# Machine-learning estimates for known or invented materials

ML-r2SCAN+rVV10 run on C4H5AgN4Zn2 (space group P-3m1) finished: effective mass of a hole (m*h) = 2.06 m_e
ML-r²SCAN run on Au3In2Be10Cs5F40 (space group P-1) finished: effective mass of a hole (m*h) = 39 m_e